Estimated by a model fitted to DFT

When the Br_O-F_i complex in baddeleyite-type HfO2 is calculated with surrogate HSE06 (remark: shallow levels aren't counted), the +2/0 thermodynamic level (from VBM) is 1.42 eV.
When vacancy-assisted As on Ga sites (with V_Ga) in the -3 charge state in GaN in P63mc (wurtzite) is calculated with estimated r2SCAN, the kinetic barrier to long-range diffusion is 2.46 eV.
When a complex of one Zn atom in place of a host Si atom and the Hf-on-Si substitution at nearest-neighbour separation in α-quartz SiO2 is calculated with ML-HSE06, the binding energy when E_F lies at the conduction band's bottom is 0.03 eV.
When Sn on the Al sublattice with substitutional N on the O site as its nearest neighbour in α-Al2O3 is calculated with ML-predicted HSE06 (remark: shallow levels aren't counted), the +2/+1 transition level relative to the CBM (downward) is 7.25 eV.
When the Cl_i-Co_i pair in Si-I is calculated with ML-estimated HSE06 (remark: shallow levels aren't counted), the location of ε(+1/0) above the valence band edge is 0.67 eV.
When Si on C's site next to a vacancy of Si in 4H-SiC is calculated with ML-predicted HSE06, the binding energy of the complex formed via Si_C(0) + v_Si(0) → Si_C–v_Si(0) is 2.62 eV.
We ran ML-estimated HSE06 on In on B's site next to Nb on B's site in h-BN and found that its complex binding energy, In_B(-1) + Nb_B(-1) → In_B–Nb_B(-2) is 1.27 eV.
When the Sn_Al substitutional defect adjacent to the Ca-on-Al substitution in wurtzite AlN in P63mc is calculated with ML-HSE06, the stabilization energy of the pair in Ca_Al(-1) + Sn_Al(+1) → Ca_Al–Sn_Al(0) is 0.53 eV.
We ran surrogate HSE06 on vanadium migration by the interstitial mechanism in ZrO2 in P21/c (monoclinic, charge +5) and found that its migration barrier is 1.94 eV.
We ran ML-HSE06 on interstitially diffusing Sn [+2] in Y3Al5O12 (garnet) and found that its migration barrier is 1.15 eV.
When the Ca_Sc-Nb_Sc pair in bixbyite Sc2O3 is calculated with estimated HSE06, the binding energy associated with Ca_Sc(-1) + Nb_Sc(0) → Ca_Sc–Nb_Sc(-1) is 0.11 eV.
When the Mg_Ga-P_O pair in β-Ga2O3 is calculated with surrogate HSE06, the binding energy (positive if they attract) (Mg_Ga(-1) + P_O(0) → Mg_Ga–P_O(-1)) is -0.26 eV.